Estimated by a model fitted to DFT

Formula, Symmetry, Case, Functional, Migration barrier [eV]
zinc-blende GaAs, #216, "Cr_i migration, q = 0", surrogate r2SCAN meta-GGA, 0.59
wurtzite AlN, #186, "migration of the Hf_Al–V_Al pair, q = -2", ML-r2SCAN meta-GGA, 2.68
fluorite-type NiSi2, #225, migration of the Cl_Si–V_Si pair, ML-r2SCAN meta-GGA, 1.6
hexagonal La2O3, #164, "As_i migration, q = +5", surrogate r2SCAN meta-GGA, 1.99